Estimated by a model fitted to DFT

1. orthorhombic KAuO2(010) deposited on cubic BaF2(110): surrogate r2SCAN+rVV10 work of separation per unit area 0.5 J/m²
2. tetragonal W2B(211) deposited on hexagonal Co(0001): surrogate r2SCAN+rVV10 work of separation per unit area 5.1 J/m²
3. cubic TiIr3(100) deposited on orthorhombic FeAl3Si2(001): surrogate r2SCAN+rVV10 work of separation per unit area 5.5 J/m²